# Machine-learning estimates for known or invented materials

compound & symmetry & functional & vibrational free energy at 600 K [meV/atom] \\
\hline
KSrSb & #216 & ML-r2SCAN+rVV10 & -241 \\
BaSr$_{2}$Si$_{3}$O$_{9}$ & #2 & ML-DFT-r2SCAN & -34 \\
CaCoAsO$_{5}$ & #217 & ML-DFT-r2SCAN & -37 \\
K$_{2}$CoO$_{2}$ & #139 & ML-r2SCAN+U+rVV10 & -132 \\